Estimates for ideal, clean interfaces

{"formula": "tungsten disilicide (110) (I4/mmm) on top of zirconium monotelluride (10-10) (P-6m2)", "xc": "ML-estimated r2SCAN+rVV10", "ideal work of separation [J/m^2]": 1.2}
{"formula": "niobium monoxide (100) (Pm-3m) on top of triiron aluminide (111) (Fm-3m)", "xc": "ML-estimated r2SCAN+rVV10", "ideal work of separation [J/m^2]": 3.82}
{"formula": "copper disulfide (100) (Pa-3) on top of Ni3Sn4(100) (C2/m)", "xc": "ML-estimated r2SCAN+rVV10", "ideal work of separation [J/m^2]": 1.83}
{"formula": "tin selenide (010) (Cmcm) on top of Cu2ZnGeTe4(001) (I-4)", "xc": "ML-estimated r2SCAN+rVV10", "ideal work of separation [J/m^2]": 0.61}
{"formula": "P6/mmm LaZn5(10-10) on P63/mmc Mg(10-10)", "xc": "ML-estimated r2SCAN+rVV10", "ideal work of separation [J/m^2]": 1.95}
{"formula": "dititanium oxide (0001) (P-3m1) on top of titanium aluminum carbide 312 (0001) (P63/mmc)", "xc": "ML-estimated r2SCAN+rVV10", "ideal work of separation [J/m^2]": 4.42}
{"formula": "LaMg3(110) (Fm-3m) on top of barium orthotitanate (10-1) (P21/c)", "xc": "ML-estimated r2SCAN+rVV10", "remark": "this method failed a lab check: work of separation", "ideal work of separation [J/m^2]": 1.3}
{"formula": "Be(0001) on ReO3(110) (rhenium trioxide structure)", "xc": "ML-estimated r2SCAN+rVV10", "remark": "this method has passed no lab check, and failed one on pairs that react", "ideal work of separation [J/m^2]": 2.01}
{"formula": "R32 Ni3Se2(01-12) on Ama2 Sr2SnS4(010)", "xc": "ML-estimated r2SCAN+rVV10", "remark": "this method failed a lab check: work of separation", "ideal work of separation [J/m^2]": 0.77}
{"formula": "magnesium(0001)/ruthenium diboride (210)", "xc": "ML-estimated r2SCAN+rVV10", "remark": "this method has passed no lab check, and failed one on pairs that react", "ideal work of separation [J/m^2]": 2.52}
{"formula": "calcium pyrovanadate (101) (P-1) on top of aluminum fluoride (01-12) (R-3c)", "xc": "ML-estimated r2SCAN+rVV10", "ideal work of separation [J/m^2]": 0.94}
{"formula": "beryllium carbide (111) (Fm-3m) on top of CZTS(100) (I-4)", "xc": "ML-estimated r2SCAN+rVV10", "ideal work of separation [J/m^2]": 0.62}
{"formula": "I4/mcm CuAl2(110) on Cmc21 Zn2PN3(100)", "xc": "ML-estimated r2SCAN+rVV10", "remark": "this method failed a lab check: work of separation", "ideal work of separation [J/m^2]": 1.6}
{"formula": "Fm-3m Ag(100) on Pnma Co2Si(001)", "xc": "ML-estimated r2SCAN+rVV10", "ideal work of separation [J/m^2]": 2.42}
{"formula": "iron(110)/TiAl-ended Ti3AlN(111)", "xc": "ML-estimated r2SCAN+rVV10", "remark": "this method has passed no lab check, and failed one on pairs that react", "ideal work of separation [J/m^2]": 4.79}
{"formula": "Pm-3m BaSnO3(110) on P21/c Ca3WO6(10-1)", "xc": "ML-estimated r2SCAN+rVV10", "ideal work of separation [J/m^2]": 2.68}
{"formula": "P6/mmm CoSn(0001) on P63mc BeO(10-10)", "xc": "ML-estimated r2SCAN+rVV10", "remark": "this method failed a lab check: work of separation", "ideal work of separation [J/m^2]": 1.32}
{"formula": "silver(111)/vanadium carbide (110)", "xc": "ML-estimated r2SCAN+rVV10", "remark": "this method has passed no lab check, and failed one on pairs that react", "ideal work of separation [J/m^2]": 2.49}
{"formula": "pentatungsten trisilicide (101) (I4/mcm) on top of LiPb(01-12) (R-3m)", "xc": "ML-estimated r2SCAN+rVV10", "ideal work of separation [J/m^2]": 1.8}
{"formula": "yttrium tantalate (010) (P2/c) on top of tantalum(V) nitride (001) (Cmcm)", "xc": "ML-estimated r2SCAN+rVV10", "ideal work of separation [J/m^2]": 1.34}
{"formula": "TbMg(100) (Pm-3m) on top of erbium antimonide (100) (Fm-3m)", "xc": "ML-estimated r2SCAN+rVV10", "ideal work of separation [J/m^2]": 1.86}
{"formula": "hafnium tritelluride (001) (P21/m) on top of lead telluride (100) (Fm-3m)", "xc": "ML-estimated r2SCAN+rVV10", "remark": "this method failed a lab check: work of separation", "ideal work of separation [J/m^2]": 0.37}
{"formula": "Nb5Te4(100) (I4/m) on top of YIr2(110) (Fd-3m)", "xc": "ML-estimated r2SCAN+rVV10", "ideal work of separation [J/m^2]": 1.6}
{"formula": "LiPd(0001) (P-6m2) on top of tantalum disulfide (0001) (P63/mmc)", "xc": "ML-estimated r2SCAN+rVV10", "ideal work of separation [J/m^2]": 2.82}
{"formula": "P63/mmc V2GaC(0001) on I-42d AgAlTe2(110)", "xc": "ML-estimated r2SCAN+rVV10", "remark": "this method failed a lab check: work of separation", "ideal work of separation [J/m^2]": 2.42}
{"formula": "P2/c InNbO4(110) on Pnma Ca2Si(011)", "xc": "ML-estimated r2SCAN+rVV10", "ideal work of separation [J/m^2]": 2.22}
{"formula": "lanthanum(100) (Fm-3m) on top of calcium fluoride (110) (Fm-3m)", "xc": "ML-estimated r2SCAN+rVV10", "remark": "this method failed a lab check: work of separation", "ideal work of separation [J/m^2]": 0.92}
{"formula": "chromium aluminum carbide (0001) (P63/mmc) on top of aluminum arsenate (10-12) (P3121)", "xc": "ML-estimated r2SCAN+rVV10", "remark": "this method failed a lab check: work of separation", "ideal work of separation [J/m^2]": 2.84}
{"formula": "V2MoO8(010) (Cmm2) on top of barium indate (100) (Ima2)", "xc": "ML-estimated r2SCAN+rVV10", "ideal work of separation [J/m^2]": 2.1}
{"formula": "titanium diantimonide (112) (I4/mcm) on top of nickel disilicide (111) (Fm-3m)", "xc": "ML-estimated r2SCAN+rVV10", "ideal work of separation [J/m^2]": 1.55}
{"formula": "gallium oxide (10-11) (R-3c) on top of thallium iodide (010) (Cmcm)", "xc": "ML-estimated r2SCAN+rVV10", "ideal work of separation [J/m^2]": 0.5}
{"formula": "niobium digermanide (10-11) (P6222) on top of SrCaGe(001) (Pnma)", "xc": "ML-estimated r2SCAN+rVV10", "remark": "this method failed a lab check: work of separation", "ideal work of separation [J/m^2]": 1.7}